Estimates for ideal, clean interfaces

SrHg(100)/PtGe(001) | ML-predicted r²SCAN+rVV10 | interfacial work of separation 2.06 J/m^2